Formula	Symmetry	System	Functional	Result
IrGaInLa8	P2_1/m	-	ML-r²SCAN	Re(ε) at 633 nm -8.1
BiLa4As2P	P2/m	-	ML-r2SCAN+rVV10	Re(ε) at 633 nm 8.3
NiHgS2	Cm	-	ML-r2SCAN+rVV10	vibrational contribution to the free energy at 298 K -25 meV atom⁻¹
trigonal MgBr2 (0001) on a NaCl-type InTe (111) substrate	-	-	ML-r2SCAN+rVV10	minimum distance across the interface d_min 3.68 Å
GaZrSc2	P4/mmm	-	ML-r²SCAN	absorption cross section per unit volume of a small sphere in water from 400 to 700 nm 17.2 μm²/μm³
Y4As2PS	P-1	-	ML-r²SCAN	C12 40 GPa
Ti2ZrC3	P-3m1	neutral C vacancy	ML-r²SCAN	change in total supercell magnetisation on introducing a vacancy -0.001 Bohr magnetons
V2IrY3	Cmmm	-	ML-r²SCAN	average interband ε₂ between 800 and 2500 nm 30.4
SiAg3SnTe3O2	R-3m	-	ML-r2SCAN+rVV10	vibrational contribution to the free energy at 298 K -35 meV atom⁻¹
GeB2Se4(0001)	R-3m	from the bulk band edges	ML-HSE	electron affinity χ 3.77 eV
PrTm3S6	P21/m	at 300 K	ML-r²SCAN	median mean free path (MFP) of heat-conducting phonons 44 nm
NaMnMoO5	Cm	-	ML-r2SCAN+U	CB1–CB2 separation within the CBM spin channel 0.70 eV
SnBe2SiSb4	I-4	-	ML-r²SCAN	hydrostatic piezoelectric strain coefficient (magnitude) 0.00 pC/N
Au4Pd2In2Ca2Sr	P-6m2	-	ML-r²SCAN	C11 113 GPa
ZnMn3Na12Br5F15	P-1	-	ML-r2SCAN+rVV10	effective hole mass for density of states calculations 11.5 m₀
Rb2LiAgCl4	Fddd	-	ML-r2SCAN + SOC	valence-band spin-splitting constant 0.0000 eV Å